Surrogate-model predictions

zinc-blende ZnSe, vacancy-mediated F diffusion on the Se sublattice, charge state +3 by ML-predicted r²SCAN => migration barrier 1.5 eV
monoclinic zirconia, vacancy-mediated As diffusion on the O sublattice, charge state -1 by ML-predicted r²SCAN => migration barrier 2.86 eV
3C-silicon carbide, vacancy-mediated N diffusion on the Si sublattice, charge state +3 by estimated HSE06 => migration barrier 7.16 eV
GeO2 (space group P3121), Mo migration by the interstitial mechanism, α-quartz, charge +3 by ML-predicted r²SCAN => migration barrier 1.03 eV
monoclinic hafnium oxide, diffusion of interstitial As, charge state +1 by estimated r²SCAN => migration barrier 2.77 eV